ML-HSE06 gives NaCa2Br5 (sodium calcium bromide) (Cmcm) an estimated band gap E_g of 5.69 eV.

ML-HSE06 gives Ca2SnC2 (Fd-3m) an estimated band gap E_g of 0.22 eV.

ML-HSE06 gives Br3F3N3Sb3 (Cmc2_1) an estimated band gap E_g of 3.23 eV.

ML-DD-r²SCANH with spin-orbit coupling gives Sr2CaWO6 (strontium calcium tungsten oxide) (P2_1) an estimated band gap E_g of 5.79 eV.